Read every value below as a machine-learned estimate of what the stated method would give, not as a calculation or measurement. Some random noise has been added.

Property: interfacial dopant segregation energy; system: Ga substituting for Si located at the Si(001)/ScPd2Ga boundary (remark: an idealized interface); estimated r2SCAN value: about -1.1 eV.
When In(101) on Mo-ended Mo2B(001) (CuAl2 structure) with 8.2 N atoms per square nanometre trapped beneath the film (remark: not checked against measurements) is treated with estimated r2SCAN, the relaxed separation energy per unit area is about 1.1 J/m².
For the relaxed separation energy per unit area for the interface between In(101) and MoSi-ended A15-type Mo3Si(001) containing Cl at an areal density of 5.1 nm^-2 (remark: this method has passed no lab check, and failed one on pairs that react), the estimated r2SCAN+rVV10 value is 0.9 J/m².
The value we adopt for the estimated r2SCAN segregation energy per atom (most stable interface position minus a position inside the semiconductor) of TiSi2 (C54) on SiGe(110) with one In atom in place of a host Si atom at the interface (remark: an idealized interface) is -0.4 eV.
System: a defect pair in germanium with an interstitial F atom next to the Cr_Ge substitutional defect; functional: estimated HSE06; binding energy (energy released when two neutral defects form a neutral pair): 1.59 eV.
For a pair of adjacent defects in silicon comprising interstitial vanadium and substitutional Cd on the Si site, the defect binding energy (pair and separate parts all uncharged, positive means bound) at the estimated HSE06 level of theory is about 2.3 eV.
Estimated HSE06 puts the total vacancy-dopant binding energy for a vacancy whose nearest neighbours include four Zn in Ge (remark: all defects neutral) at 3.7 eV.
For a system consisting of the vacancy-dopant cluster Sn3GaV in Si (remark: all defects neutral), the estimated HSE06 total vacancy-dopant binding energy is 3.92 eV.
The interfacial work of separation (both surfaces relaxed, impurity retained by the one that binds it more strongly) that estimated r2SCAN+rVV10 assigns to the Rh(001)-on-CaTiO3(100) (orthorhombic perovskite structure) interface carrying Cl impurities at 6.1e14 cm⁻² (remark: this method failed a lab check: a work of adhesion's change between two substrates) is about 0.71 J/m2.
Estimated dopant segregation energy (best interface site relative to the semiconductor interior, negative if the interface is preferred) for B at an interstitial site at the Si(110) face beneath a layer of V3Ge (remark: an idealized interface) (estimated r2SCAN): -3.1 eV.
[estimated r2SCAN+rVV10] The work of separation (relaxed separated slabs minus the joined interface, per unit area, with the impurity on its preferred side) for the In(101)/TaN-ended ε-Fe2N-type Ta2N(-12-11) interface with 4.9 atoms/nm² of C (remark: this method has passed no lab check, and failed one on pairs that react) is 0.9 J/m2.
System: an interstitial Ag atom trapped by the dopant-decorated vacancy As3V in Si (remark: all defects neutral); functional: estimated HSE06; interstitial trapping energy: 3.5 eV.
For a system consisting of substitutional C on the Ge site and a substitutional H atom on neighbouring sites in germanium, the estimated HSE06 defect-pair binding energy (all species neutral, positive for attraction) is 0.24 eV.
As for the Co_Sn substitutional defect and one La atom in place of a host Sn atom on neighbouring sites in litharge-type SnO, the pairing energy (isolated neutral defects minus neutral pair, positive if bound) with estimated HSE06 comes out at 0.3 eV.
Estimated HSE06 | the Hf_i defect added to the vacancy-centred P2V cluster in Ge (Fd-3m) | trap binding energy (last interstitial only, all species neutral, positive if trapped) | about 3.7 eV
